Rough figures, taken from calculations and perturbed at random.

If you need the ΦBn for cubic LaS(100) on monoclinic Y2SiO5(10-1) (remark: this method failed a lab check: a barrier's change between two metals on one substrate), approximate r2SCAN+rVV10 with HSE06 band edges gives about 1.1 eV.
We consider tetragonal NbP(001) on cubic CsH(100) (remark: this method failed a lab check: a barrier's change between two metals on one substrate), for which the approximate r2SCAN+rVV10 with HSE06 band edges ΦBn is about 0.20 eV.
With approximate r2SCAN with HSE06 band edges, the ΦBn for Hf in contact with ZnSe(110) (remark: this method failed a lab check: a barrier's change between two contacts on one III–V crystal; this method failed a lab check: a barrier's change between two nitrides or other such compounds on Si or Ge) is about 0.53 eV.
Approximate r2SCAN with HSE06 band edges ΦBn for Au on H-terminated diamond(001) (remark: this method failed its lab check): 5.4 eV.
The predicted ΦBn for cubic Mo(100) on tetragonal Zr3GeO8(001) (remark: this method failed a lab check: a barrier's change between two metals on one substrate), using approximate r2SCAN+rVV10 with HSE06 band edges, is about 1.42 eV.
Based on approximate r2SCAN+rVV10 with HSE06 band edges, the ΦBn for the Mg(0001)/single-layer phosphorene junction (remark: this method failed a lab check: a barrier's change between two contacts, against spectra) is estimated at about 0.26 eV.
Note that the approximate r2SCAN+rVV10 with HSE06 band edges ΦBn for tetragonal TiAlN2(001) [rock salt (100)] on orthorhombic SrCaSi(001) (remark: this method failed a lab check: a barrier's change between two metals on one substrate) is about 0.1 eV.
If approximate r2SCAN+rVV10 with HSE06 band edges is used for Pt3Sn(111) on Ti-ended PbTiO3(100) (tetragonal perovskite structure), the resulting ΦBn is about 1.3 eV.
The approximate r2SCAN with HSE06 band edges value of the ΦBn for Al in contact with AlGaN2(10-10) (remark: this method failed its lab check) is about 0.64 eV.
Result for Ta2Si on ZnO(000-1) (remark: this method failed its lab check), approximate r2SCAN with HSE06 band edges level, ΦBn: 0.19 eV.
If approximate r2SCAN with HSE06 band edges is used for TiGa3 in contact with ZnO(000-1) (remark: this method failed its lab check), the resulting ΦBn is -0.09 eV.
The approximate r2SCAN with hybrid band edges number for the conduction-band offset ΔEc (Al2O3 minus WS2) of a film of a-Al2O3 on single-layer WS2 (remark: a learned potential made the glass; this method failed its lab check) is 1.5 eV.
The approximate r2SCAN with HSE06 band edges data give the ΦBn for ZrSi2 on In2AsP(110) (remark: this method failed a lab check: a barrier's change between two contacts on one III–V crystal; this method failed a lab check: a barrier's change between two nitrides or other such compounds on Si or Ge) as 0.19 eV.
System: cubic Pd(100) on tetragonal AgLaOS(102) (remark: this method failed a lab check: a barrier's change between two metals on one substrate); functional: approximate r2SCAN+rVV10 with HSE06 band edges; ΦBn: about 1.84 eV.
Note on P4/mmm Sr2Nb5O9(001) on Imma Zn2SnO4(010) [spinel (110)] (remark: this method failed a lab check: a barrier's change between two metals on one substrate): ΦBn with approximate r2SCAN+rVV10 with HSE06 band edges is about -0.33 eV.
The ΦBn obtained with approximate r2SCAN+rVV10 with HSE06 band edges for orthorhombic TiGe2(111) on cubic UO3(110) (remark: this method failed a lab check: a barrier's change between two metals on one substrate) is 0.68 eV.
With the approximate r2SCAN with HSE06 band edges functional, the ΦBn for YCo2 on 4H-SiC(000-1) (remark: this method failed its lab check) works out to 1.48 eV.
Our approximate r2SCAN with HSE06 band edges estimate of the ΦBn for WB in contact with AlSb(001) (remark: this method failed its lab check) is about 1.1 eV.
